* UY₂Sr₃N₆ (space group C2/m): ML-HSE06 estimated electronic band gap 2.28 eV
* cubic SrTe (100)/orthorhombic SrHfO₃ (001): ML-r2SCAN+rVV10 with HSE06 band edges ΔE_v (film relative to the substrate) 2.73 eV
* Al₃AuHf₄ (space group Pmm2), V_Al[0], Al-rich limit: ML-r2SCAN defect formation enthalpy ΔH_f 2.69 eV
* Cd4ZnSe5 (space group R3m): ML-r2SCAN+rVV10, without spin-orbit coupling, over all directions m_e* 0.109 m_0
* Hg0.6875Mg0.3125Se/In0.3125Ga0.6875Sb on InAs(001): ML-HSE06+SOC (remark: this method failed a lab check) ΔE_v (first layer relative to the second layer) -1.19 eV
* (110) aluminum orthovanadate surface (space group I4₁/amd): ML-r2SCAN valence band maximum below the vacuum level 8.26 eV
* rhombohedral KLaTe₂ (101̄4)/cubic Ge (110), fit 3: ML-r2SCAN+rVV10 with HSE06 band edges ΔE_v (film relative to the substrate) -1.20 eV
* Sr2SiSeN4 (space group I-4): ML-HSE06 estimated electronic band gap 3.79 eV